{"compound": "LiNaHf2Br8", "space_group": "P2/m", "method": "ML-r2SCAN+rVV10", "estimated band gap with SOC [eV]": 0.68}